# Neural-network predictions for materials that may not exist

With ML-DFT (r2SCAN), we obtain for trigonal BaSrSn$_2$Te$_2$O$_{12}$ (space group P312, #149) (temperature: 300) a mean lattice thermal conductivity with one isotope of each element at 300 K by the Boltzmann equation in r2SCAN of 5.2 W/(m K).

With ML-DFT (r2SCAN), we obtain for Ca2NH (space group R-3m) (at 300 K) an isotopically pure lattice thermal conductivity of 9.7 W/(m K).

Calculations on tetragonal SrCa$_7$Mg$_4$N$_8$ (space group I4$_1$/amd, #141) (temperature: 300) with ML-DFT (r2SCAN) yield a mean lattice thermal conductivity with one isotope of each element at 300 K by the Boltzmann equation in r2SCAN of 3.9 W/(m K).

Calculations on orthorhombic Ca$_2$ZrO$_4$ (space group Pbam, #55) (T = 300 K) with ML-DFT (r2SCAN) yield an isotopically pure lattice thermal conductivity of 8.8 W/(m K).

Calculations on monoclinic KAlS$_2$ (space group C2/c, #15) (temperature: 300) with ML-DFT (r2SCAN) yield a mean lattice thermal conductivity with one isotope of each element at 300 K by the Boltzmann equation in r2SCAN of 1.75 W/(m K).

With ML-DFT (r2SCAN), we obtain for Lu3NbO7 (space group C2221) (at 300 K) an isotopically pure lattice thermal conductivity of 2.14 W/(m K).

Calculations on orthorhombic Al$_2$Si$_2$S$_7$ (space group Amm2, #38) with ML-r2SCAN+rVV10 yield a mean lattice thermal conductivity with one isotope of each element at 300 K by the Boltzmann equation in r2SCAN of 7.1 W/(m K).

With ML-r2SCAN+rVV10, we obtain for rhombohedral Mg$_5$Te$_3$O$_2$ (space group R3c, #161) a mean lattice thermal conductivity with one isotope of each element at 300 K by the Boltzmann equation in r2SCAN of 3.20 W/(m K).

Calculations on Chevrel-phase UMo$_6$S$_8$ (T = 300 K) with ML-DFT (r2SCAN) yield an isotopically pure lattice thermal conductivity of 3.9 W/(m K).

With ML-r2SCAN+U, we obtain for BaDy2NiO5 (space group Pnma) (at 300 K) an isotopically pure lattice thermal conductivity of 3.09 W/(m K).

With ML-DFT (r2SCAN), we obtain for monoclinic ThRu$_4$As$_{10}$P$_2$ (space group C2/m, #12) (T = 300 K) an isotopically pure lattice thermal conductivity of 4.8 W/(m K).

Calculations on LaOF (space group P-6m2) (at 300 K) with ML-DFT (r2SCAN) yield an isotopically pure lattice thermal conductivity of 8.5 W/(m K).

With ML-DFT (r2SCAN), we obtain for cubic Ga$_4$GeS$_4$ (space group Pa$\bar{3}$, #205) (T = 300 K) an isotopically pure lattice thermal conductivity of 9.6 W/(m K).

With ML-DFT (r2SCAN), we obtain for triclinic LaY$_2$GaO$_6$ (space group P1, #1) a mean lattice thermal conductivity with one isotope of each element at 300 K by the Boltzmann equation in r2SCAN of 3.17 W/(m K).

With ML-r2SCAN+rVV10, we obtain for tetragonal CaGe$_4$Se$_5$ (space group P4/nmm, #129) a mean lattice thermal conductivity with one isotope of each element at 300 K by the Boltzmann equation in r2SCAN of 2.11 W/(m K).

Calculations on rhombohedral BaEuSc$_{21}$P$_3$I$_{40}$ (space group R$\bar{3}$, #148) with ML-DFT (r2SCAN) yield a mean lattice thermal conductivity with one isotope of each element at 300 K by the Boltzmann equation in r2SCAN of 0.58 W/(m K).